Output of a DFT surrogate (not first-principles results):

hexagonal BaCdAsH (space group P6_3mc), at T = 300 K; ML-r²SCAN; isotopically pure lattice thermal conductivity: 4 W/(m K)
HfO2(111) (Fm-3m) on top of CaWO4(101) (I4_1/a), coincidence cell 2; ML-r²SCAN+rVV10 (remark: this method failed a lab check); work of separation: 0.9 J/m²
ZrRu on AlGaN2(000-1); ML-r²SCAN with HSE06 band edges (remark: this method failed a lab check); electron barrier: 1.7 eV
tetragonal Ni12InSn3 (space group P4/mmm), (100) facet; ML-r²SCAN; surface energy: 1.8 J/m2
tetragonal Ge5Au2Bi (space group I4/mcm), neutral vacant bismuth site, bismuth chemical potential at its upper limit; ML-r²SCAN; formation energy: 0.6 eV
amorphous SiO2–Al2O3–Nb2O5 (72.6 mol% SiO2, 16.6 mol% Al2O3, 10.8 mol% Nb2O5); ML-r²SCAN+rVV10 (remark: a learned potential made the glass); density: 2.7 g/cm³
interface between crystalline HfReN2 and amorphous ZrO2; ML-r²SCAN (remark: a learned potential made the glass); unrelaxed work of separation: 1.8 J/m²
orthorhombic YFeGa (space group Pnma), (100) facet; ML-r²SCAN; work function: 2.7 eV
amorphous As55La25Ta20 oxynitride with 40% N; ML-r²SCAN (remark: a learned potential made the glass); formation energy: -1.9 eV/atom
LaCa14Au (space group P4/mmm); ML-r²SCAN; formation energy: -0.1 eV/atom
MgF2(101) (rutile structure)/Cu3Au(111) interface; ML-r²SCAN+rVV10 with HSE06 band edges; electron barrier: 3.5 eV
tetragonal Y3Sc2Mn5Ga18Ge12 (space group P4mm); ML-r²SCAN; resistivity at 300 K: 79 μΩ cm